# Properties predicted by machine learning for possibly hypothetical materials

## monoclinic Ca2AlNbO6 (calcium aluminum niobium oxide) (C2/m, #12)
ML-DFT-r2SCAN results
elastic constant (C44): 111 GPa

## HfCuSi (P63mc)
ML-DFT-r2SCAN results
elastic constant (C44): 115 GPa

## monoclinic Hf3Ti2In5Cu7Au3 (P21/c, #14)
ML-DFT-r2SCAN results
elastic constant (C44): 60 GPa

## monoclinic Ra3SrTl3O10 (radium strontium thallium oxide) (P21/m, #11)
ML-r2SCAN+U results
elastic constant (C44): 32 GPa

## orthorhombic Ce2MgMnO6 (cerium magnesium manganese oxide) (Pnna, #52)
ML-r2SCAN+U results
elastic constant (C44): 70 GPa

## SrMgSn (Pnma)
ML-DFT-r2SCAN results
elastic constant (C44): 34 GPa

## monoclinic intermetallic ScV2Nb6 (C2/m, #12)
ML-DFT-r2SCAN results
elastic constant (C44): 33 GPa

## Ti2Ni2AlBi (I-42d)
ML-DFT-r2SCAN results
elastic constant (C44): 73 GPa

## Ba3La3Te4Cl11 (P21)
ML-r2SCAN+rVV10 results
elastic constant (C44): 15 GPa

## rhombohedral Ni3TeO6 (R3, #146)
ML-r2SCAN+U results
elastic constant (C44): 88 GPa

## orthorhombic Y2Ge7MoPd2 (Pmmm, #47)
ML-DFT-r2SCAN results
elastic constant (C44): 55 GPa

## orthorhombic Mg7ScIn14Ge16 (magnesium scandium indium germanide) (Imm2, #44)
ML-DFT-r2SCAN results
elastic constant (C44): 20 GPa

## cubic Cu6Ni9B15Mo5 (P-43m, #215)
ML-DFT-r2SCAN results
elastic constant (C44): 119 GPa

## orthorhombic intermetallic Tb2Co2Al (Immm, #71)
ML-DFT-r2SCAN results
elastic constant (C44): 23 GPa

## cubic Ti8C7N (P4332, #212)
ML-DFT-r2SCAN results
elastic constant (C44): 198 GPa

## rhombohedral intermetallic In2GaAg3 (R-3m, #166)
ML-DFT-r2SCAN results
elastic constant (C44): 18 GPa